Machine-learning estimates, not calculations

We ran estimated r2SCAN+rVV10 on Fddd TiSi2(111) deposited on R-3m CuInO2(11-20) (remark: this method failed a lab check: work of separation) and found that its ideal work of separation is 1.85 J/m2.
When I4/mcm Ta2Ni(101) deposited on Cmc21 MoP2(021) is calculated with estimated r2SCAN+rVV10, the ideal work of separation is 3.65 J/m2.
When NiAl(110) on Cu2O(111) (cuprite structure) is calculated with estimated r2SCAN+rVV10 (remark: this method failed a lab check: a work of adhesion's change between two substrates), the ideal work of separation is 2.19 J/m2.
When R-3c Zr3O(10-11) deposited on I4/mcm CoSn2(101) is calculated with estimated r2SCAN+rVV10, the ideal work of separation is 2.62 J/m2.
We ran estimated r2SCAN+rVV10 on I41/amd YSi2(101) deposited on Cmcm ZrSi2(010) and found that its ideal work of separation is 2.69 J/m2.
When Pm-3m LaPb3(100) on Fm-3m Pt(111) is calculated with estimated r2SCAN+rVV10, the ideal work of separation is 3.42 J/m2.
When P4/mmm FePt(001) deposited on P-4m2 AlGaAs2(001) [zincblende (100)] is calculated with estimated r2SCAN+rVV10 (remark: this method failed a lab check: work of separation), the ideal work of separation is 3.12 J/m2.
When P4/mmm PdHg(101) deposited on P-3m1 HfS2(0001) is calculated with estimated r2SCAN+rVV10 (remark: this method failed a lab check: work of separation), the ideal work of separation is 0.64 J/m2.
When P63/mmc LiO(10-12) on Fm-3m HfO2(111) is calculated with estimated r2SCAN+rVV10, the ideal work of separation is 1.68 J/m2.
We ran estimated r2SCAN+rVV10 on Fm-3m YSe(100) on I4/mmm ZrH2(101) and found that its ideal work of separation is 1.04 J/m2.
We ran estimated r2SCAN+rVV10 on P63/mcm Zr5Si3(10-10) deposited on Fm-3m Fe3Si(110) and found that its ideal work of separation is 3.72 J/m2.
When P6/mmm TaB2(10-11) deposited on R-3m Sb2Te3(0001) is calculated with estimated r2SCAN+rVV10 (remark: this method failed a lab check: work of separation), the ideal work of separation is 0.74 J/m2.
We ran estimated r2SCAN+rVV10 on P42/mnm RuO2(100) deposited on F-43m CdSe(110) (remark: this method failed a lab check: work of separation) and found that its ideal work of separation is 0.81 J/m2.
When P213 CoSi(100) deposited on Im-3m W(100) is calculated with estimated r2SCAN+rVV10, the ideal work of separation is 5.18 J/m2.
We ran estimated r2SCAN+rVV10 on Fm-3m CoSi2(110) deposited on P-3m1 Sb2Te(0001) and found that its ideal work of separation is 1.24 J/m2.
When P63/mmc Tm(0001) on R-3 Mo3Te4(10-11) is calculated with estimated r2SCAN+rVV10, the ideal work of separation is 2.49 J/m2.
When P4/nmm LaOF(101) on P63mc PbI2(0001) is calculated with estimated r2SCAN+rVV10, the ideal work of separation is 0.23 J/m2.
When P21/c Pb2O3(10-1) deposited on P213 ZrOS(110) is calculated with estimated r2SCAN+rVV10, the ideal work of separation is 1.3 J/m2.
We ran estimated r2SCAN+rVV10 on P63/mmc Ti3AlC2(0001) deposited on P63/mmc SrAgP(0001) (remark: this method failed a lab check: work of separation) and found that its ideal work of separation is 2.82 J/m2.
We ran estimated r2SCAN+rVV10 on R-3 Zn2SiO4(11-20) deposited on R-3 ZnTiO3(10-14) and found that its ideal work of separation is 1.45 J/m2.
When I4/mcm Mo2B(211) deposited on P4/mmm CoPt(101) is calculated with estimated r2SCAN+rVV10, the ideal work of separation is 4.55 J/m2.
We ran estimated r2SCAN+rVV10 on AgMg(110) on Na2O(110) (antifluorite structure) (remark: this method failed a lab check: a work of adhesion's change between two substrates) and found that its ideal work of separation is 1.14 J/m2.
When Cmcm YSi(111) deposited on Pnma SrZnO2(001) is calculated with estimated r2SCAN+rVV10 (remark: this method failed a lab check: work of separation), the ideal work of separation is 1.64 J/m2.
When P63/mcm Ti5Si3(10-10) deposited on Pm-3m BaSnO3(110) is calculated with estimated r2SCAN+rVV10 (remark: this method failed a lab check: work of separation), the ideal work of separation is 4.3 J/m2.
When Fd-3m HfW2(110) deposited on C2/m NbSb2(001) is calculated with estimated r2SCAN+rVV10, the ideal work of separation is 3.94 J/m2.
When Immm Na2PtO2(011) deposited on R-3c LaAlO3(10-14) is calculated with estimated r2SCAN+rVV10, the ideal work of separation is 0.76 J/m2.
When P63/mmc NbSe2(0001) on R-3m RbLuSe2(10-14) is calculated with estimated r2SCAN+rVV10 (remark: this method failed a lab check: work of separation), the ideal work of separation is 0.43 J/m2.
We ran estimated r2SCAN+rVV10 on P6/mmm ZrB2(0001) deposited on Pm-3m Rb3AuO(110) (remark: this method failed a lab check: work of separation) and found that its ideal work of separation is 0.67 J/m2.
When P63/mmc Ru2B3(10-12) deposited on P42/mnm MnF2(100) is calculated with estimated r2SCAN+rVV10 (remark: this method failed a lab check: work of separation), the ideal work of separation is 1.11 J/m2.
We ran estimated r2SCAN+rVV10 on Pm-3m FeCo(110) deposited on Im-3m Fe(100) and found that its ideal work of separation is 4.68 J/m2.
We ran estimated r2SCAN+rVV10 on Pm-3m YMg(100) deposited on I41/a CaMoO4(001) (remark: this method failed a lab check: work of separation) and found that its ideal work of separation is 3.54 J/m2.
When P42/mnm IrO2(110) deposited on Pbcn W2C(111) is calculated with estimated r2SCAN+rVV10, the ideal work of separation is 4.18 J/m2.